Estimates, from a fitted model

# ML-estimated band gap [eV]; ML-estimated formation enthalpy [eV/atom]; ML-estimated shear modulus [gigapascals]
HoO3Yb is 4.44, -3.86, 76
SrPt(IO3)4 is 2.31, -0.74, 18.9
Ba2Sb2O2Se3 is 1.74, -1.65, 19.4
HgGa2SnS5.94Te0.06 (#1) is 2.50, -0.66, 18.8
DyTc4AgO16 is 2.24, -1.65, 17.0
CoO0.97Cl0.03 is 3.03, -1.29, 63
NbI2O0.25C0.75 is 0.92, -0.57, 17.3
GaRbSe2 is 2.71, -1.12, 11.4
chalcopyrite BeP2Si is 2.05, -0.50, 72
Cd2H9C6N12F is 4.40, -0.08, 10.6
Al0.95In0.05P (#186) is 2.55, -0.75, 45.2
Ca2Mg2WO6 is 2.67, -2.93, 77
CuGa0.4Cr0.6O2 is 2.94, -1.69, 61
Zn3NdP3 is 0.50, -0.74, 44.3
Ni0.8Cu0.2O2S2N2 is 2.01, -0.34, 13.6
Ga0.94Al0.06As is 1.49, -0.42, 45.5